Approximate values from a learned model for possibly hypothetical materials (not first-principles results)

compound  space group  method  remark  predicted band gap [eV]
Gd2H2BrCl3  Pc  ML-hybrid DFT (HSE06)  -  4.86
HC  P21  ML-GW (G₀W₀@r²SCAN)  -  5.96
Hf6GaBiO14  Aea2  ML-hybrid DFT (HSE06)  -  2.96
KNa3B4O8  P4/mmm  ML-hybrid DFT (HSE06)  -  5.76
Ba2SrHg6F18  P1  ML-hybrid DFT (HSE06)  -  3.64
RbEr2Cu3Se5  P-1  ML-hybrid DFT (HSE06)  4f levels left out  2.05
Be3CdPo4  I-42m  ML-hybrid DFT (HSE06)  -  1.76
ScGa2N3  Pnma  ML-DD-RSH-CAM with spin-orbit coupling  -  3.64
Ti4AuZnN2  P42/mmc  ML-hybrid DFT (HSE06)  -  0.00
MgZn3TeS3  P3m1  ML-hybrid DFT (HSE06)  -  1.71
TiIn3Si32Sb3Pt  P2  ML-hybrid DFT (HSE06)  -  0.35
C8H6O3W  P21/c  ML-hybrid DFT (HSE06)  -  3.56
Sr2Bi2ZnTi3O12  P42cm  ML-hybrid DFT (HSE06)  -  3.42
TiNb3O6  P6322  ML-hybrid DFT (HSE06)  -  1.02
Ba2Sr7Cd3Cu6O24  P321  ML-hybrid DFT (HSE06)  -  0.00
Ba8YMg2InAu12  Imm2  ML-hybrid DFT (HSE06)  -  0.00
Ti3SnGeO10  R-3  ML-hybrid DFT (HSE06)  -  3.89
Ba2InTiSe5  Cmc21  ML-G0W0 with spin-orbit coupling  -  1.53
Ca2InGaO5  Ima2  ML-hybrid DFT (HSE06)  -  3.29
Al2Si4Bi2Mo3O23  P-1  ML-evGW0  -  4.99
Sr2Ca2GaCoF14  P3m1  ML-hybrid DFT (HSE06)  -  4.47
CaMnO(BO3)  Pnma  ML-hybrid DFT (HSE06)  -  3.14
NaLiLaTcN4  P-1  ML-hybrid DFT (HSE06)  -  2.78
CaAl2Sn2As2  R-3m  ML-HSE06+D3  -  0.38